# A fitted model's guesses for real and hypothetical materials

Crystal; Space group; Method; Remark; Result
monoclinic Na2UF8; C2/m; ML-r2SCAN; -; hole mass parallel to the c-axis 4.5 m₀
orthorhombic Nb5InPd6; Immm; ML-r2SCAN; -; minimum unscreened plasma frequency 3.74 eV
amorphous Mo45Ti29Zr26 oxide; -; ML-r2SCAN+rVV10; a learned potential made the glass; average cation coordination number 5.53
triclinic La6H20CoP2O12; P-1; ML-r2SCAN+U+rVV10; -; splitting between the lowest CB and the next like-spin CB 0.48 eV